Machine-learning estimates for materials that may not exist:

With ML-r2SCAN+U and HSE06, we obtain for Mg2VNbO6 (R3) a birefringence Δn of 0.025.